Predictions of a model fitted to DFT for real and hypothetical materials (not calculations)

Cs3CaCd2IrSBr10 (R3m) by ML-r2SCAN+rVV10 -> hole mass (along c) 4.8 m_e
Y3GaS6 (No. 36) by ML-r2SCAN -> hole mass (along c) 0.93 m_e
K3TaF8 (P63mc) by ML-r2SCAN -> hole mass (along c) 12.4 m_e
Na2LiScP2 (Ibam) by ML-r2SCAN+rVV10 -> hole mass (along c) 0.41 m_e
FrNaAs3 (No. 69) by ML-r2SCAN+rVV10 -> hole mass (along c) 0.86 m_e
KAgUSe3 (No. 63) by ML-r2SCAN+rVV10 -> hole mass (along c) 2.75 m_e
La3HfGa5O14 (No. 12) by ML-r2SCAN -> hole mass (along c) 3.6 m_e
BaV2O3(AsO4)2 (R-3m) by ML-r2SCAN -> hole mass (along c) 8.8 m_e
NaCa6GaTe3Cl10 (No. 4) by ML-r2SCAN+rVV10 -> hole mass (along c) 2.52 m_e
K2Zn(SO4)2 (No. 14) by ML-r2SCAN -> hole mass (along c) 10.9 m_e
Fr2CsBr3 (No. 164) by ML-r2SCAN+rVV10 -> hole mass (along c) 4.7 m_e
potassium tetrabromoplatinate(II) (K2PtBr4) (No. 123) by ML-r2SCAN+rVV10 -> hole mass (along c) 5.7 m_e
YTl2BiMo3Se6S20 (No. 1) by ML-r2SCAN+rVV10 -> hole mass (along c) 4.7 m_e
CaBiO(CO3)F (No. 54) by ML-r2SCAN -> hole mass (along c) 4.4 m_e
Na3Mo(CO3)3 (No. 40) by ML-r2SCAN -> hole mass (along c) 21.8 m_e
Li2PbGeO4 (Pmn21) by ML-r2SCAN -> hole mass (along c) 2.19 m_e
mercury gallium selenide (HgGa2Se4) (No. 82) by ML-r2SCAN+rVV10 -> hole mass (along c) 0.75 m_e
K8Al2SnSe9 (No. 9) by ML-r2SCAN+rVV10 -> hole mass (along c) 3.6 m_e
PdHf3S8 (No. 166) by ML-r2SCAN+rVV10 -> hole mass (along c) 1.04 m_e
ordered SrAgAs0.5P0.5 (No. 187) by ML-r2SCAN -> hole mass (along c) 1.20 m_e
Cs4Ho2P5Au (No. 147) by ML-r2SCAN+rVV10 -> hole mass (along c) 2.73 m_e
Y2Sc2TaAlO10 (C2) by ML-r2SCAN -> hole mass (along c) 2.85 m_e
Sr2OSe (No. 129) by ML-r2SCAN+rVV10 -> hole mass (along c) 2.11 m_e
Rb2HfCl4Br2 (I4/mmm) by ML-r2SCAN+rVV10 -> hole mass (along c) 1.33 m_e